ML-r²SCAN predicts that the (111) Sn7Ru surface (Fm-3m) has an E_surf of 0.44 J m⁻².

ML-r²SCAN+rVV10 predicts that the (010) InBi24Sb7Te48 surface (P1) has an E_surf of 0.33 J m⁻².

ML-r²SCAN predicts that the (120) lanthanum scandium oxide surface (Pnma) has an E_surf of 1.38 J m⁻².

ML-r²SCAN gives the (100) surface of Y5Si2S12 (C2/m) an E_surf of 0.46 J m⁻².

ML-r²SCAN gives the (0001) surface of LaBiAl2O6 (R3) an E_surf of 1.33 J m⁻².

ML-r²SCAN+rVV10 predicts that the (11-20) Pd2Cu3Sr4F surface (R3m) has an E_surf of 0.81 J m⁻².

ML-GGA-PBEsol gives the (105) tantalum monoboride surface (I41/amd) an E_surf of 3.75 J m⁻².

ML-r²SCAN gives the (01-18) Al5Pd3 surface (R-3m) an E_surf of 1.33 J m⁻².

ML-r²SCAN+rVV10 gives the (211) Zn3Np3O surface (Fd-3m) an E_surf of 1.47 J m⁻².

ML-r²SCAN+rVV10 gives the (11-20) surface of W2Si3P6Se (P3m1) an E_surf of 1.98 J m⁻².

ML-r²SCAN+rVV10 gives the (121) OsRu2Ti3P3 surface (Pnma) an E_surf of 2.32 J m⁻².

ML-r²SCAN gives the (21-31) N2Si surface (P-62m) an E_surf of 1.83 J m⁻².